Learned estimates of DFT results for materials that may not exist (not calculations):

Compound & Space group & Case & Functional & Remark & Result \\
\hline
tin monosulfide monolayer supported on tantalum(110) & - & - & ML-r2SCAN+rVV10 with HSE06 band edges & this method failed a lab check & electron barrier 1.01 eV \\
Rb$_{3}$CePF$_{13}$ & P4/nmm & at 300 K & ML-r2SCAN meta-GGA & - & isotopically pure lattice thermal conductivity 0.57 W/(m K) \\
Fe$_{66}$Ni$_{15}$Zr$_{13}$Ga$_{6}$ glass & - & - & ML-r2SCAN meta-GGA & a learned potential made the glass & formation energy 0.00 eV/atom \\
HfNi$_{2}$Ga/cadmium telluride (110) Schottky junction & - & - & ML-r2SCAN meta-GGA & - & interface energy 0.57 J/m² \\
CoGaSn & I4/mmm & (001) facet & ML-BEEF-vdW, on RPBE's structures & - & adsorption energy of CO by BEEF-vdW -0.37 eV \\
SiO$_{2}$-MgO-Ta$_{2}$O$_{5}$ glass (40.2 mol% MgO and 8.7 mol% Ta$_{2}$O$_{5}$, balance SiO$_{2}$) & - & - & ML-HSE06 hybrid DFT & a learned potential made the glass & estimated gap with tail states 5.25 eV \\
zinc selenide/SiSn (12.5% Sn) heterojunction on Al$_{0.8125}$Ga$_{0.1875}$As(110) & - & - & ML-HSE06 + spin-orbit coupling & this method failed a lab check & hole barrier from the first layer into the second -1.15 eV \\
BaSrZr$_{2}$O$_{6}$ & P4/mmm & - & ML-HSE06 with spin-orbit coupling where it matters, over all directions & - & mean electron mass 0.56 electron masses \\